Properties predicted by machine learning for possibly hypothetical materials.

ML-r²SCAN gives amorphous SiO2/HfO2 with an oxide layer of 50% Pr and 50% Mg (remark: a learned potential made the glass; this method failed a lab check; the HfO2 is largely crystalline) a Vth shift of -0.506 V.
ML-r²SCAN predicts that amorphous SiO2/HfO2 with a mixed-oxide dipole layer (75% Li, 25% Eu) (remark: a learned potential made the glass; this method failed a lab check; the HfO2 is largely crystalline) has a Vth shift of -0.770 V.
ML-r²SCAN predicts that amorphous SiO2/HfO2 with a mixed-oxide dipole layer (75% Th, 25% Mo) (remark: a learned potential made the glass; this method failed a lab check; the HfO2 is largely crystalline) has a Vth shift of -0.314 V.
ML-r²SCAN predicts that amorphous SiO2/HfO2 with a mixed-oxide dipole layer (75% Dy, 25% Ag) (remark: a learned potential made the glass; this method failed a lab check; the HfO2 is largely crystalline) has a Vth shift of -0.685 V.
ML-r²SCAN gives amorphous SiO2/HfO2 with a mixed-oxide dipole layer (75% B, 25% Tl) (remark: a learned potential made the glass; this method failed a lab check; the HfO2 is largely crystalline) a Vth shift of -0.649 V.
ML-r²SCAN gives amorphous SiO2/HfO2 with an oxide layer of 75% Mo and 25% Ga (remark: a learned potential made the glass; this method failed a lab check; the HfO2 is largely crystalline) a Vth shift of -0.110 V.
ML-r²SCAN gives amorphous SiO2/HfO2 with an oxide layer of 75% Bi and 25% La (remark: a learned potential made the glass; this method failed a lab check; the HfO2 is largely crystalline) a Vth shift of -0.712 V.
ML-r²SCAN gives an amorphous SiO2/HfO2 gate stack with TmO_x dipole layer (remark: a learned potential made the glass; this method failed a lab check; the HfO2 is largely crystalline) a Vth shift of -0.244 V.
ML-r²SCAN predicts that amorphous SiO2/HfO2 with a mixed-oxide dipole layer (50% C, 50% Sc) (remark: a learned potential made the glass; this method failed a lab check; the HfO2 is largely crystalline) has a Vth shift of -0.308 V.
ML-r²SCAN gives amorphous SiO2/HfO2 with a mixed-oxide dipole layer (75% Sm, 25% W) (remark: a learned potential made the glass; this method failed a lab check; the HfO2 is largely crystalline) a Vth shift of -0.359 V.
ML-r²SCAN predicts that amorphous SiO2/HfO2 with a mixed-oxide dipole layer (50% Ga, 50% Pa) (remark: a learned potential made the glass; this method failed a lab check; the HfO2 is largely crystalline) has a Vth shift of -0.034 V.
ML-r²SCAN gives amorphous SiO2/HfO2 with a mixed-oxide dipole layer (50% Be, 50% W) (remark: a learned potential made the glass; this method failed a lab check; the HfO2 is largely crystalline) a Vth shift of 0.010 V.
ML-r²SCAN gives amorphous SiO2/HfO2 with an oxide layer of 75% Y and 25% Pm (remark: a learned potential made the glass; this method failed a lab check; the HfO2 is largely crystalline) a Vth shift of -0.435 V.
ML-r²SCAN gives amorphous SiO2/HfO2 with a mixed-oxide dipole layer (75% Th, 25% Ce) (remark: a learned potential made the glass; this method failed a lab check; the HfO2 is largely crystalline) a Vth shift of -0.440 V.
ML-r²SCAN predicts that amorphous SiO2/HfO2 with a mixed-oxide dipole layer (50% Sc, 50% Pr) (remark: a learned potential made the glass; this method failed a lab check; the HfO2 is largely crystalline) has a Vth shift of -0.397 V.
ML-r²SCAN predicts that amorphous SiO2/HfO2 with a mixed-oxide dipole layer (75% Dy, 25% Tl) (remark: a learned potential made the glass; this method failed a lab check; the HfO2 is largely crystalline) has a Vth shift of -0.589 V.